formula & symmetry & functional & refractive index n_c at 589 nm \\
\hline
AlBaMoN13Sr2 & P21 & ML-r2SCAN shifted to the HSE06 gap & 2.25 \\
Cr2NaO6 & P21/c & ML-r2SCAN+U shifted to the HSE06 gap & 2.26 \\
Br4ClFr & I41/amd & ML-r2SCAN+rVV10 shifted to the HSE06 gap & 2.87 \\
Cl12F3LaY2 & Fmm2 & ML-r2SCAN+rVV10 shifted to the HSE06 gap & 1.82 \\
AgNa2TiO5 & Immm & ML-r2SCAN shifted to the HSE06 gap & 2.54 \\
Ca4O(AsO4)2 & Pnma & ML-r2SCAN shifted to the HSE06 gap & 1.73 \\
O12Pm2ReTi2Y2 & R3 & ML-r2SCAN shifted to the HSE06 gap & 2.45 \\
Zn3In6Si2SnP12 & P4mm & ML-r2SCAN+rVV10 shifted to the HSE06 gap & 3.54 \\
O8PuRb3Ti2 & P-3m1 & ML-r2SCAN shifted to the HSE06 gap & 1.91 \\
Ga2AgGd3O8 & P21/m & ML-r2SCAN+U shifted to the HSE06 gap & 2.01 \\
MoNiO6Ta & P42nm & ML-r2SCAN+U shifted to the HSE06 gap & 2.74 \\
InO3Sc & P63/mmc & ML-r2SCAN shifted to the HSE06 gap & 2.01 \\
AgRhS2 & R3m & ML-r2SCAN shifted to the HSE06 gap & 4.49 \\
AlGaIr2Mn2Ta2 & P-1 & ML-r2SCAN shifted to the HSE06 gap & 5.72 \\
CsKAlGaO4 & P1 & ML-r2SCAN shifted to the HSE06 gap & 1.67 \\
SrMgAsH & P4212 & ML-r2SCAN shifted to the HSE06 gap & 2.83 \\
Cl6CsK2Rh & I4/mmm & ML-r2SCAN shifted to the HSE06 gap & 1.77 \\
Fr3ScNb2O8 & P-3m1 & ML-r2SCAN shifted to the HSE06 gap & 1.94 \\
BaBr3Rb & Pnma & ML-r2SCAN+rVV10 shifted to the HSE06 gap & 1.71 \\
MgRaSe2 & R-3m & ML-r2SCAN+rVV10 shifted to the HSE06 gap & 2.51 \\
Al7Ga9O24 & Pm & ML-r2SCAN shifted to the HSE06 gap & 1.78 \\
yttrium tribromide (YBr3) & Cmcm & ML-r2SCAN+rVV10 shifted to the HSE06 gap & 2.07 \\
Rb2PtBr2F4 & Pbam & ML-r2SCAN shifted to the HSE06 gap & 1.92 \\
LaSiNbO6 & P-31c & ML-r2SCAN shifted to the HSE06 gap & 2.02 \\
BaCu2S2 & Fddd & ML-r2SCAN+rVV10 shifted to the HSE06 gap & 3.11 \\
CaO5P2 & Pmmn & ML-r2SCAN+U shifted to the HSE06 gap & 1.66 \\
Lu3O12Y5 & P1 & ML-r2SCAN shifted to the HSE06 gap & 1.93 \\
CaO24Ra7Ti8 & I4mm & ML-r2SCAN shifted to the HSE06 gap & 2.25 \\
K3Mg2PaS6 & C2/m & ML-r2SCAN+rVV10 shifted to the HSE06 gap & 2.18 \\
perovskite GdO3V & - & ML-r2SCAN+U shifted to the HSE06 gap & 2.34 \\
lithium tetraiodozincate (Li2ZnI4) & I-42m & ML-r2SCAN+rVV10 shifted to the HSE06 gap & 1.96 \\
Cs3TcH8 & I-42m & ML-r2SCAN shifted to the HSE06 gap & 1.84 \\